Estimated by a model fitted to DFT

monoclinic HfO2 (P21/c), interstitial F next to interstitial N
functional: ML-HSE06
remark: shallow levels aren't counted
transition level above valence band (0/-2): 2.96 eV

corundum (aluminum oxide), Co-Li pair (Co_i–Li_Al)
functional: ML-estimated HSE06
remark: shallow levels aren't counted
transition level above valence band (+2/+1): 0.59 eV